Surrogate-model predictions

When Fe<sub>3</sub>C (110) [Pnma] grown on Nb (111) [Im-3m] is calculated with ML-r2SCAN+rVV10, the work of separation is 4.59 J/m².
We ran ML-r2SCAN+rVV10 on NaInSe<sub>2</sub> (10-11) [R-3m] grown on RbErS<sub>2</sub> (0001) [R-3m] and found that its work of separation is 0.74 J/m².
We ran ML-r2SCAN+rVV10 on FeB (210) [Pnma] grown on CuTe (001) [Pmmn] and found that its work of separation is 0.62 J/m².
We ran ML-r2SCAN+rVV10 on an Ag (111) coating on rutile-structured OsO<sub>2</sub> (110) (remark: this method has passed no lab check, and failed one on pairs that react) and found that its work of separation is 1.44 J/m².
We ran ML-r2SCAN+rVV10 on Ti<sub>3</sub>Al (0001) [P6<sub>3</sub>/mmc] grown on NaBiO<sub>3</sub> (0001) [R-3] (remark: this method failed a lab check: work of separation) and found that its work of separation is 7.35 J/m².
When CuAu (101) [P4/mmm] grown on BaNbO<sub>3</sub> (100) [Pm-3m] is calculated with ML-r2SCAN+rVV10, the work of separation is 1.65 J/m².
We ran ML-r2SCAN+rVV10 on K<sub>2</sub>Se (110) [Fm-3m] grown on Er<sub>2</sub>O<sub>2</sub>Se (01-11) [P-3m1] and found that its work of separation is 0.45 J/m².
When MgPd (110) [Pm-3m] grown on Co (0001) [P6<sub>3</sub>/mmc] is calculated with ML-r2SCAN+rVV10, the work of separation is 3.13 J/m².
When CuAl (10-1) [C2/m] grown on ErAs (100) [Fm-3m] is calculated with ML-r2SCAN+rVV10, the work of separation is 1.68 J/m².
When TiB<sub>2</sub> (0001) [P6/mmm] grown on ZnO<sub>2</sub>H<sub>2</sub> (001) [P2<sub>1</sub>2<sub>1</sub>2<sub>1</sub>] is calculated with ML-r2SCAN+rVV10 (remark: this method failed a lab check: work of separation), the work of separation is 3.11 J/m².
We ran ML-r2SCAN+rVV10 on I4/mmm Ca4As2O(001) on P-421m AgYTe2(001) and found that its work of separation is 0.46 J/m².
We ran ML-r2SCAN+rVV10 on P4/nmm SrHCl(001) on P42/mnm MgSb2O6(001) and found that its work of separation is 0.62 J/m².